Estimates, from a fitted model

compound | ML-estimated atomic volume Ω [Å³ per atom]
Ag2TaSc2RbSe7: 24
CdYRbTe3: 35
MnEuH9: 9.2
In3Yb5: 31
SrSn(NbO4)2: 13.3
V4LaH4NS8F8: 16.4
IrTlTb: 21
RbDyNiTeO6: 13.5
TbBi2Cl0.2F0.8O4: 15.5
RbTb2Na3S5: 25
LiAlMo2Se8: 25
Ta3Se10I3: 28
TcH3CPO3: 11.1
ZnVP: 14.1
Pb3Ir2TmNd: 23
GaPdY: 19.5